These calculated values have been blurred a little, so none is exact.

Approximate DFT-r2SCAN predicts the lowest obtained energy ΔE_min at 4.49 Å defect spacing and charge -1, measured from the closest-pair configuration for an yttrium–oxygen divacancy (VY–VO) in cubic Y2O3 to be about 1.75 eV.
Approximate DFT-r2SCAN lowest obtained energy ΔE_min at 3.62 Å defect spacing and charge 0, measured from the closest-pair configuration for N substituting for O complexed with As substituting for Si (NO–AsSi) in α-quartz SiO2 (P3221): 1.96 eV.
Density functional theory with approximate DFT-r2SCAN puts the lowest obtained energy ΔE_min at 3.73 Å defect spacing and charge 0, measured from the closest-pair configuration for an O vacancy defect complexed with Sr substituting for Hf (VO–SrHf) in m-HfO2 at about 1.5 eV.
Next is Ti substituting for Zr complexed with Ge substituting for Zr (TiZr–GeZr) in m-ZrO2, where approximate DFT-r2SCAN puts the lowest obtained energy ΔE_min at 4.56 Å defect spacing and charge 0, measured from the closest-pair configuration at 0.16 eV.
For reference, the approximate DFT-r2SCAN lowest obtained energy ΔE_min at 3.64 Å defect spacing and charge +2, measured from the closest-pair configuration for O substituting for N complexed with Ge substituting for Al (ON–GeAl) in wurtzite AlN (P63mc) is about -0.66 eV.
The table lists the approximate DFT-r2SCAN lowest obtained energy ΔE_min at 4.54 Å defect spacing and charge 0, measured from the closest-pair configuration for P on N's site next to Sc on Ga's site in wurtzite GaN (P63mc) as about -0.2 eV.
The approximate DFT-r2SCAN data give the lowest obtained energy ΔE_min at 3.75 Å defect spacing and charge +2, measured from the closest-pair configuration for Nb substituting for Zr complexed with F substituting for O (NbZr–FO) in monoclinic ZrO2 (P21/c) as about -0.4 eV.
Approximate DFT-r2SCAN predicts the lowest obtained energy ΔE_min at 3.61 Å defect spacing and charge +1, measured from the closest-pair configuration for F on C's site next to Mg on Si's site in 4H-SiC (P63mc) to be about 1.72 eV.
For the lowest obtained energy ΔE_min at 4.3 Å defect spacing and charge +2, measured from the closest-pair configuration of an O vacancy defect complexed with Ga substituting for In (VO–GaIn) in bixbyite In2O3 (Ia-3), approximate DFT-r2SCAN yields 0.5 eV.
Turning to an O vacancy defect complexed with Sr substituting for La (VO–SrLa) in hexagonal La2O3 (P-3m1), the approximate DFT-r2SCAN lowest obtained energy ΔE_min at 4.64 Å defect spacing and charge +1, measured from the closest-pair configuration amounts to 0.20 eV.
The approximate DFT-r2SCAN number for the lowest obtained energy ΔE_min at 5.67 Å defect spacing and charge -2, measured from the closest-pair configuration of Si substituting for As complexed with Si substituting for As (SiAs–SiAs) in zinc blende GaAs is about -0.36 eV.
Approximate DFT-r2SCAN | F substituting for O complexed with Al substituting for Zr (FO–AlZr) in m-ZrO2 | lowest obtained energy ΔE_min at 4.91 Å defect spacing and charge 0, measured from the closest-pair configuration | 0.4 eV
Within the approximate DFT-r2SCAN approximation, the lowest obtained energy ΔE_min at 4.55 Å defect spacing and charge 0, measured from the closest-pair configuration for La substituting for Zr complexed with F substituting for O (LaZr–FO) in zircon (ZrSiO4) takes the value -0.03 eV.
When P on C's site next to Ti on Si's site in 4H-SiC (P63mc) is treated with approximate DFT-r2SCAN, the lowest obtained energy ΔE_min at 4.4 Å defect spacing and charge +1, measured from the closest-pair configuration is about 0.42 eV.
Applied to C on O's site next to Y on Zr's site in monoclinic ZrO2 (P21/c), approximate DFT-r2SCAN gives the lowest obtained energy ΔE_min at 4.63 Å defect spacing and charge -3, measured from the closest-pair configuration as about -0.45 eV.
With exchange and correlation described by approximate DFT-r2SCAN, the lowest obtained energy ΔE_min at 4.4 Å defect spacing and charge -2, measured from the closest-pair configuration for Hf substituting for Zr complexed with C substituting for O (HfZr–CO) in monoclinic ZrO2 is -0.2 eV.
For a system consisting of As on Ge's site next to In on Ge's site in diamond-cubic Ge (Fd-3m), the approximate DFT-r2SCAN lowest obtained energy ΔE_min at 5.68 Å defect spacing and charge 0, measured from the closest-pair configuration is about 0.32 eV.
